# Approximate values from a learned model for materials that may not exist (not simulated directly)

Formula & Symmetry & Theory & Result \\
\hline
ScIrGa2 & Pmma & ML-r²SCAN & formation energy -0.76 eV atom⁻¹ \\
BaSbO(BO$_{3}$) & No. 62 & ML-HSE06 & estimated E$_{gap}$ 4.80 eV \\